Neural-network predictions for materials that may not exist

Rb2LiAlH6 (R-3m) was studied in ML-HSE, where its refractive index n equals 1.80.
Ag₃PtY₄ (#25) was studied in ML-r²SCAN, where its elastic stiffness C11 equals 91 GPa.
AgCuGa₄ (#55) was studied in ML-r²SCAN, where its Fermi-level density of states equals 0.301 per eV per atom.
Ca₃OSb₂ (#63) was studied in ML-r²SCAN+rVV10, where its imaginary part of the interband dielectric function at 5 eV equals 7.32.